Estimated by a model fitted to DFT

wurtzite GaN, Fe_Ga-Zr_Ga pair | ML-estimated HSE06 | association energy for Fe_Ga(-1) + Zr_Ga(+1) → Fe_Ga–Zr_Ga(0): 0.71 eV
4H-SiC [P63mc], substitutional Ge on the Si sublattice next to a H atom at an interstitial site | estimated HSE06 (remark: shallow levels aren't counted) | location of ε(+1/-1) above the valence band edge: 1.85 eV
bulk 2H-MoS2, nearest-neighbour pair of P substituting for S and a single Si atom replacing Mo | ML-predicted HSE06 (remark: shallow levels aren't counted) | ε(0/-1) above the valence band maximum: 0.2 eV
monoclinic ZrO2 [P21/c], Se_O-V_Zr pair | ML-estimated HSE06 (remark: shallow levels aren't counted) | transition level for 0/-2 relative to the VBM: 2.3 eV
diamond cubic Si [Fd-3m], manganese atom at an interstitial site beside tellurium replacing a silicon atom | estimated HSE06 | binding energy evaluated at mid-gap: 0.36 eV
baddeleyite-type HfO2, Cd on Hf's site next to interstitial H | estimated HSE06 | binding energy (positive if they attract) (between neutral defects): 5.09 eV
TiO2 [P42/mnm], migration of interstitial selenium, rutile, charge +2 | ML-estimated r2SCAN | energy barrier for diffusion (excluding formation): 1.08 eV
garnet Y3Al5O12, +4 state of Zr in interstitial configuration | ML-r2SCAN | diffusion barrier: 1.73 eV
BAs [F-43m], Ca on the B site paired with a B vacancy with charge -4, zinc-blende | surrogate HSE06 | rate-limiting migration barrier: 4.05 eV
bixbyite In2O3, calcium on the indium site next to yttrium in place of one indium atom | ML-HSE06 (remark: shallow levels aren't counted) | energy of the 0/-1 transition above the valence band top: 0.7 eV
beta-Ga2O3, one Fe atom in place of a host Ga atom directly beside substitutional Hf on the Ga site | ML-HSE06 | pair binding energy for a Fermi level at the host's own trapped hole's level: -0.34 eV
diamond-cubic Ge [Fd-3m], F_i defect next to substitutional Sn on the Ge site | estimated HSE06 (remark: shallow levels aren't counted) | ε(+1/-1) referenced to the valence band edge: 0.12 eV
A-type La2O3, B on La's site next to Ti on La's site | surrogate HSE06 | reaction energy gain for B_La(0) + Ti_La(+1) → B_La–Ti_La(+1): 0.53 eV
HfZrO4 [Pc], Ag_Zr-Si_Hf complex, an ordered alloy | ML-predicted HSE06 | binding energy at E_F = the host's own trapped hole's level: 0.64 eV
diamond, Pt occupying one C site directly beside the Se_C substitutional defect | ML-HSE06 (remark: shallow levels aren't counted) | transition level for +2/+1 relative to the VBM: 0.54 eV
α-quartz SiO2, Al replacing a Si atom next to a H interstitial | ML-estimated HSE06 | binding energy (positive if they attract) (Al_Si(-1) + H_i(+1) → Al_Si–H_i(0)): 1.68 eV
sapphire (Al2O3), Hf on Al's site next to Te on O's site | ML-HSE06 | energy gain upon Hf_Al(+1) + Te_O(+3) → Hf_Al–Te_O(+4): -0.61 eV
CuAu-I ordered InGaAs2 [P-4m2], substitutional Hf on the Ga sublattice paired with La in place of one Ga atom, an ordered alloy | ML-predicted HSE06 | binding energy (positive if they attract) (between neutral defects): 0.03 eV
rutile SnO2, complex of a single Ba atom replacing Sn and one N atom in place of a host O atom at nearest-neighbour separation | estimated HSE06 (remark: shallow levels aren't counted) | ε(+2/+1) above the valence band maximum: 1.68 eV
c-BN, C on B's site next to Si on B's site | ML-HSE06 (remark: shallow levels aren't counted) | +2/0 level relative to the VBM: 4.04 eV
zinc-blende InP, Cl on the P sublattice as a nearest neighbour of C at a site normally held by In | ML-HSE06 | binding energy for all-neutral constituents: 1.65 eV
wurtzite ZnO, Ag_Zn-Ti_Zn complex | ML-HSE06 | binding energy (Fermi level at the valence band's top): 0.01 eV
wurtzite AlN, Fe on Al's site next to interstitial C | ML-HSE06 | charge-conserving binding energy for Fe_Al(0) + C_i(0) → Fe_Al–C_i(0): 1.06 eV
Si2N2O [Cmc21], diffusing Mn interstitials with charge 0, orthorhombic | surrogate r2SCAN | migration barrier: 0.43 eV